# ML estimates for possibly hypothetical materials (not first-principles results)

ML-DFT-r2SCAN predicts that KBe₄As₃ (211) (space group P4̄3m, #215) has a surface energy per unit area of 0.42 J/m². ML-r2SCAN+D3 gives the (100) surface of LiBe5NOF12 (space group C2) a surface energy per unit area of 0.35 J/m². ML-DFT-r2SCAN predicts that the (010) surface of ZnSc₇V₇O₂₈(SO₄) (space group Cm, #8) has a surface energy per unit area of 0.75 J/m². ML-r2SCAN+rVV10 predicts that Sb₂I₅H (203̄) (space group C2, #5) has a surface energy per unit area of 0.17 J/m². ML-DFT-r2SCAN predicts that MnZrO₄ (111̄) (space group P2/c, #13) has a surface energy per unit area of 1.25 J/m². ML-DFT-r2SCAN gives Mn₂SnBi₂ (105) (space group Immm, #71) a surface energy per unit area of 0.45 J/m². ML-r2SCAN+rVV10 gives LaAcO₂Se (012) (space group P2₁/c, #14) a surface energy per unit area of 0.83 J/m². ML-DFT-r2SCAN gives BaLiMgAg₃Au (121) (space group Imm2, #44) a surface energy per unit area of 0.66 J/m². ML-DFT-r2SCAN predicts that HfTi₄V₄O₁₇ (001) (space group P2₁/c, #14) has a surface energy per unit area of 1.13 J/m². ML-DFT-r2SCAN gives ErTi₂Pd₉ (101) (space group P4/mmm, #123) a surface energy per unit area of 1.94 J/m². ML-DFT-r2SCAN gives LiHg₂TlTe₄ (121) (space group I4/m, #87) a surface energy per unit area of 0.18 J/m². ML-DFT-r2SCAN predicts that Ag₁₆Ga₁₅AsSe₁₆S₁₆ (101̄) (space group C2, #5) has a surface energy per unit area of 0.39 J/m². ML-DFT-r2SCAN gives SiCoTe (111̄) (space group P2₁/c, #14) a surface energy per unit area of 0.90 J/m². ML-DFT-r2SCAN gives TiSnAu (001) (space group P4/nmm, #129) a surface energy per unit area of 0.82 J/m². ML-DFT-r2SCAN predicts that Ag₃As₂O₇ (101) (space group Imma, #74) has a surface energy per unit area of 0.38 J/m². ML-r2SCAN+rVV10 gives VCrSe₂ (011̄2) (space group R3̄m, #166) a surface energy per unit area of 0.87 J/m².